Al3Mg on amorphous HfO2 with 2 O/nm² between them; ML-r2SCAN (remark: a learned potential made the glass; this method failed a lab check); effective work function (EWF) 3.44 eV
Dy₁₅Tm₂Sc₆Ti₆Cl₉O₄₂ [P1̄]; ML-HSE06; clamped-ion dielectric permittivity ε(∞) 3.88
Li₆Mg₅Ag₄Sn₅Te₂₀ [P1̄], vacancy on the magnesium sublattice; ML-r²SCAN+rVV10 with HSE06 band edges (remark: further charges may be stable); (-/0) defect level above the top of the valence band 0.44 eV
BScIn2O6 [R3]; ML-r²SCAN+U; bulk modulus B 181 GPa
Ba₃Y₂Ag₄Sn₂HgCl₁₀ [P4/nmm]; ML-r²SCAN+rVV10; modulus of rigidity 15.9 GPa
Zr [Im3̄m], dilute Ge impurity; ML-r2SCAN; solution energy E_sol (elemental solute reference) -1.13 eV
Mn₂F₇ [Cmmm]; ML-r²SCAN+U; effective mass of electrons 1.36 m_0
non-crystalline Si₆₃C₁₁H₂₆ (2.160 g/cc); ML-r²SCAN+rVV10 (remark: a learned potential made the glass); energy of formation from the elements 0.19 eV atom⁻¹